Learned estimates of DFT results for known or invented materials (not calculations).

crystal, symmetry, system, theory, result
Ba2LaO4, "P6_3/mmc, hexagonal", -, ML-r2SCAN shifted to the HSE06 gap, zero-frequency electronic birefringence Δn(0) 0.197
Bi2OS2, "C2/m, monoclinic", temperature: 300 K, ML-r2SCAN+rVV10, κph 2.23 W/(m K)
ScAlP2, Pmc21, -, ML-r²SCAN, max. phonon frequency 466 cm-1
CuPd2Ca2, "Fdd2, orthorhombic", -, ML-r²SCAN, stiffness coefficient c11 108 GPa